These calculated values have been blurred a little, so none is exact.

In this work, the CBM of Zn0.5625Cd0.4375S0.875Te0.125 relative to Zn0.9375Mg0.0625S0.0625Se0.9375 for a Zn0.9375Mg0.0625S0.0625Se0.9375/Zn0.5625Cd0.4375S0.875Te0.125 heterostructure, strained to GaAs (110) at the approximate HSE06 + spin-orbit coupling level is about -0.18 eV.
For the CBM of Sr0.5Ca0.5TiO3 relative to KSbO3 for KSbO3/Sr0.5Ca0.5TiO3 on Sr0.5Ca0.5TiO3(001) (remark: this method failed a lab check: barrier for electrons), the approximate dielectric-dependent hybrid + spin-orbit coupling value is about 2.60 eV.
Turning to a Ge0.65625Si0.34375/Ge0.8125Si0.1875 heterostructure, strained to Si0.25Ge0.75 (110), the approximate HSE06 + spin-orbit coupling CBM of Si0.1875Ge0.8125 relative to Si0.34375Ge0.65625 amounts to -0.2 eV.
For In0.4375Al0.5625As0.4375P0.5625/In0.3125Ga0.6875As on GaAs(001), approximate HSE06 + spin-orbit coupling gives the CBM of In0.3125Ga0.6875As relative to In0.4375Al0.5625As0.4375P0.5625 as -0.51 eV.
According to approximate HSE06 + spin-orbit coupling, the CBM of Si0.25Ge0.75 relative to Si0.125Ge0.875 for Si0.125Ge0.875/Si0.25Ge0.75 on Si0.25Ge0.75(110) equals about 0.0 eV.
The short answer is that the approximate dielectric-dependent hybrid + spin-orbit coupling CBM of LaAlO3 relative to Na0.5Ag0.5NbO3 for an Ag0.5Na0.5NbO3/LaAlO3 heterostructure, strained to Na0.5Ag0.5NbO3 (001) (remark: this method failed a lab check: barrier for electrons) is 2.16 eV.
Property: CBM of Hg0.5625Cd0.4375Se0.3125Te0.6875 relative to Hg0.5625Cd0.4375Se0.625Te0.375; system: Hg0.5625Cd0.4375Se0.625Te0.375/Hg0.5625Cd0.4375Se0.3125Te0.6875 on CdTe(110) (remark: a layer has next to no gap); approximate HSE06 + spin-orbit coupling value: about 0.24 eV.
For the CBM of In0.625Al0.375P relative to AlAs0.6875P0.3125 of an AlP0.3125As0.6875/Al0.375In0.625P heterostructure, strained to GaAs (001), approximate HSE06 + spin-orbit coupling yields about 0.16 eV.
Turning to a ZnS0.0625Se0.0625Te0.875/Zn0.375Cd0.625S0.375Te0.625 heterostructure, strained to Hg0.1875Cd0.8125Se (110), the approximate HSE06 + spin-orbit coupling CBM of Zn0.375Cd0.625S0.375Te0.625 relative to ZnS0.0625Se0.0625Te0.875 amounts to -0.64 eV.
Here the CBM of In0.5Ga0.5P relative to Al0.9375Ga0.0625As0.8125P0.1875 for an Al0.9375Ga0.0625As0.8125P0.1875/Ga0.5In0.5P heterostructure, strained to GaAs (001) is given by approximate HSE06 + spin-orbit coupling as -0.01 eV.
The approximate HSE06 + spin-orbit coupling value of the CBM of Hg0.375Cd0.625S0.625Te0.375 relative to Hg0.375Mg0.625Se0.75Te0.25 for a Hg0.375Mg0.625Se0.75Te0.25/Hg0.375Cd0.625S0.625Te0.375 heterostructure, strained to CdS0.25Se0.75 (001) is about -0.39 eV.
Going by approximate HSE06 + spin-orbit coupling, the CBM of Hg0.5Zn0.5S relative to Ge for a Ge/Zn0.5Hg0.5S heterostructure, strained to GaAs (110) (remark: this method failed a lab check: barrier for electrons) should be -0.75 eV.
